Machine-learning estimates, not calculations

3C-SiC, diffusing Cr interstitials, q = +3 / ML-r2SCAN / rate-limiting migration barrier: 3.16 eV
zinc-blende ZnTe, interstitial Pt atoms in charge state 0 / ML-predicted r2SCAN / migration barrier: 0.52 eV
ZrO2 (P42/nmc), substitutional N on the O sublattice diffusing with a O vacancy with charge +3, tetragonal / surrogate HSE06 / migration energy: 1.12 eV
GaSb (F-43m), vanadium migration by the interstitial mechanism, zinc-blende, charge 0 / ML-estimated HSE / migration barrier: 0.97 eV
SiGe, ordered as zinc blende (the real alloy is random), diffusing S interstitials in the +1 charge state / surrogate r2SCAN / long-range migration barrier: 1.51 eV
bixbyite Sc2O3, diffusing Ge interstitials in charge state +4 / ML-r2SCAN / diffusion barrier: 1.99 eV
diamond, substitutional As on the C sublattice diffusing with a C vacancy, q = 0 / ML-predicted HSE06 / migration energy: 8.54 eV
wurtzite GaN, Nb_Ga with a neighbouring V_Ga, q = -1 / ML-r2SCAN / migration barrier: 2.7 eV
ZnSe (F-43m), F migration by the vacancy mechanism, zinc-blende, on Se's site, paired with a vacancy of Se, charge +1 / ML-HSE06 / migration barrier: 2.33 eV
HfO2, mobile interstitial Re, q = +2, monoclinic / ML-estimated r2SCAN / migration energy: 3.39 eV
CaF2, vacancy-assisted S on F sites (with V_F) [-2], fluorite-type / ML-estimated r2SCAN / energy barrier for diffusion (excluding formation): 2.98 eV
Ag, Pt_Ag–V_Ag complex, fcc / ML-estimated r2SCAN / diffusion barrier: 0.89 eV